- orthorhombic Au3Cs2K5 (space group Cmc21): ML-r2SCAN+rVV10 shear modulus 4.01 GPa
- trigonal ordered Hf3.5Zr2.5TiN5 (space group P3): ML-DFT-r2SCAN resistivity at 300 K 45.5 μΩ cm
- Fd-3m Ca2Ta2O7(100) on I4/mmm BaO2(001): ML-r2SCAN+rVV10 with HSE06 band edges valence offset (film less substrate) 0.40 eV
- amorphous Sb31S69: ML-r2SCAN+rVV10 (remark: a learned potential made the glass) formation energy -0.11 eV/atom
- orthorhombic S9Sb2Si3 (space group C222), lead on the antimony site: ML-DD-RSH-CAM (remark: further charges may be stable) transition level above valence band (0/-1) 0.81 eV
- cubic Pb2S3Tl2 (space group I213): ML-DFT-r2SCAN electronic permittivity by r2SCAN 10.6
- orthorhombic LiInSe2 (lithium indium selenide) (space group Pna21), (100) facet: ML-DFT-r2SCAN ionization potential 6.07 eV
- TiFeRuGe (space group F-43m): ML-DFT-r2SCAN static dielectric constant 57.1
- orthorhombic ordered AlAgTe0.5SeS0.5 (space group Pmn21): ML-DFT-HSE06 estimated band gap 2.14 eV
- orthorhombic SeSi4 (space group Cmcm): ML-DFT-r2SCAN (remark: without LO-TO splitting) highest zone-center phonon frequency 531 cm⁻¹
- Rh2Si on a Ga2AsSb (110) substrate: ML-DFT-r2SCAN interface energy 0.68 J/m²
- PtSc6Se5 (space group C2/m): ML-DFT-r2SCAN (remark: without LO-TO splitting) highest zone-center phonon frequency 274 cm⁻¹
- monoclinic Hf3N2O3 (space group Cm), niobium on the hafnium site: ML-DFT-HSE06 (remark: further charges may be stable) transition level above valence band (+1/0) 3.05 eV
- La5Si3 on diamond(110): ML-r2SCAN with HSE06 band edges (remark: this method failed a lab check) electron barrier 4.10 eV
- junction between Sr0.5Ca0.5Zr0.75Hf0.25O3 and AgNbO3 grown on SrTiO3(001): an ML model of a dielectric-dependent hybrid with spin–orbit coupling (remark: this method failed a lab check) electron barrier from the first layer into the second -2.65 eV
- Li2TiS3 (space group C2/m), (10-1) surface: ML-r2SCAN+rVV10 ionization potential 5.92 eV
- triclinic AgAsSe3(1-10) (space group P-1): ML-DFT-r2SCAN surface energy 0.14 J/m²
- junction between In0.75Al0.25As0.4375P0.5625 and Cd0.625Zn0.375S grown on Hg0.5625Zn0.4375S(110): ML-HSE06 with spin–orbit coupling (remark: this method failed a lab check) hole barrier from the first layer into the second 1.30 eV
- apatite-type BrO12Sr5V3: ML-DFT-r2SCAN static dielectric constant 10.6
- monoclinic AsCdCl3SrZn (space group Pm): ML-DFT-r2SCAN formation energy -1.52 eV per atom
- SeY6Ga (space group Amm2): ML-DFT-r2SCAN formation energy -0.61 eV per atom
- monoclinic CoMo2O10Sb2 (space group C2/c): ML-DFT-HSE06 estimated band gap 3.01 eV
- film of monoclinic Ag2SiS3 (10-1) on tetragonal BaSe3 (100): ML-r2SCAN+rVV10 (remark: this method failed a lab check) work of separation 0.51 J/m²
- tetragonal Au6InV (space group P4/mmm): ML-DFT-r2SCAN formation energy -0.09 eV per atom